Values estimated by a neural network for real and hypothetical materials (not calculations):

non-crystalline Ge9N19W72
functional: ML-DFT-r2SCAN
remark: a learned potential made the glass
gravimetric density: 16.00 g/cm^3

Co4Al13 (space group C2/m)
functional: ML-PBEsol + SOC
resistivity ρ at 300 K: 33.6 μΩ cm

In2C4As2N2H16O7 (space group C2/c)
functional: ML-r²SCAN+rVV10
E_f: -0.69 eV per atom

Sn2SeS (space group P2_1/m)
functional: ML-r²SCAN+rVV10
predicted VBM–CBM gap: 0.88 eV

Sb (space group R-3m), dilute Sc impurity
functional: ML-r²SCAN+rVV10
solution energy E_sol (elemental solute reference): -0.68 eV

interface of GaSb0.0625As0.9375 with In0.5Al0.5As0.3125P0.6875 on a (110) Ge substrate
functional: ML-HSE06 + SOC
remark: this method failed a lab check
ΔE_v (GaAs0.9375Sb0.0625 relative to In0.5Al0.5As0.3125P0.6875): 0.62 eV

Pt2Cu5Ti (space group Pbam), neutral Cu vacancy, Cu-rich
functional: ML-DFT-r2SCAN
energy of formation: 0.97 eV

Cu3Cr/a-HfSiO4 stack
functional: ML-DFT-r2SCAN
remark: a learned potential made the glass
unrelaxed work of adhesion: 0.83 J/m^2

Pnma LaLuO3(100) on top of Cmc2_1 ZrGeTe4(010)
functional: ML-r²SCAN+rVV10 with HSE06 band edges
ΔE_v (LaLuO3 relative to ZrGeTe4): -2.19 eV

Ca2Mg2GeSi (space group P4mm), germanium-site bismuth (Bi_Ge)
functional: ML-r²SCAN with HSE06 band edges
remark: further charges may be stable
(+/0) thermodynamic transition level above the valence band edge: 0.46 eV

MgNiO2 (space group P42/mmc)
functional: ML-DFT-r2SCAN
B_0: 190 GPa

a-Si0.6Nb0.4O2.2 deposited on Si
functional: ML-r²SCAN with hybrid band edges
remark: a learned potential made the glass; this method failed a lab check
electron tunneling barrier: 0.86 eV

interface of SrTi0.5Zr0.5O3 with LaSc0.75Al0.25O3 on a (001) Ba0.5Sr0.5Zr0.5Ti0.5O3 substrate
functional: an ML model of a dielectric-dependent hybrid + SOC
remark: this method failed a lab check
ΔE_c (LaAl0.25Sc0.75O3 relative to SrZr0.5Ti0.5O3): 1.83 eV

NiAuZn2 (space group Fm-3m), (211) surface
functional: ML-DFT-r2SCAN
surface energy γ: 1.33 J/m^2

Sr5HgSe6 (space group C2/m)
functional: ML-r²SCAN+rVV10
remark: without LO-TO splitting
highest phonon wavenumber at q = 0 (without LO–TO splitting): 169 cm⁻¹

PCr2TaS8 (space group Cmmm)
functional: ML-r²SCAN+U
E_f: -0.72 eV per atom

interface of β-Sc2O3 with β-In0.5Al0.5GaO3 on a (001) β-Al1.25In0.5Ga0.25O3 substrate
functional: an ML model of a dielectric-dependent hybrid + SOC
remark: this method failed a lab check
ΔE_v (β-Sc2O3 relative to β-Al0.5In0.5GaO3): -0.21 eV

Ca7LaZn2In9Au16 (space group P4/mmm)
functional: ML-DFT-HSE06
predicted VBM–CBM gap: 0.00 eV

Ni2ZrAl (space group P4/mmm), (001) facet
functional: ML-DFT-r2SCAN
surface energy γ: 2.18 J/m^2

WMoMn4 (space group F-43m), (210) facet
functional: ML-DFT-r2SCAN
energy of hydrogen adsorption with the regularized-restored SCAN (r²SCAN) functional: -0.91 eV

non-crystalline Al0.86Nb0.08P0.06O1.64
functional: ML-r²SCAN+rVV10
remark: a learned potential made the glass
E: 147 GPa

Ag2Ga2TeSe3 (space group C2), antisite gallium on the silver sublattice (Ga_Ag)
functional: ML-r²SCAN+rVV10 with HSE06 band edges
remark: further charges may be stable
(+/0) thermodynamic transition level above the valence band edge: 0.99 eV

CsDyCdTe3 (space group Cmcm), (110) facet
functional: ML-r²SCAN+rVV10
remark: 4f levels left out
IP: 4.02 eV

interface of In0.5Al0.125Ga0.375As with AlSb0.625P0.375 on a (110) InP substrate
functional: ML-HSE06 + SOC
remark: this method failed a lab check
ΔE_v (In0.5Al0.125Ga0.375As relative to AlP0.375Sb0.625): -0.09 eV

amorphous B0.7La0.3O1.5 on GaN
functional: ML-r²SCAN with hybrid band edges
remark: a learned potential made the glass; this method failed a lab check
electron tunneling barrier: 3.33 eV

Sn(100) on Ga2O3(100) (β-gallia structure)
functional: ML-r²SCAN+rVV10 with HSE06 band edges
barrier height Φ_Bn: 0.50 eV

TiTaGe (space group Pnma)
functional: ML-DFT-r2SCAN
plasma frequency ω_p: 3.15 eV

FeSi64 (space group P-43m), neutral silicon vacancy (V_Si), under silicon-rich conditions
functional: ML-DFT-r2SCAN
energy of formation: 2.76 eV

a-Si0.7P0.3O1.85 deposited on Si
functional: ML-r²SCAN with hybrid band edges
remark: a learned potential made the glass; this method failed a lab check
electron tunneling barrier: 3.39 eV

Y3Li4Al2 (space group C2/m)
functional: ML-DFT-r2SCAN
predicted VBM–CBM gap: 0.00 eV

Sb2O5 (space group Pbam), (010) facet
functional: ML-r²SCAN+rVV10
IP: 8.46 eV

Ni(001)–La2O3(0001) (A-type sesquioxide type) interface
functional: ML-r²SCAN+rVV10 with HSE06 band edges
barrier height Φ_Bn: 1.94 eV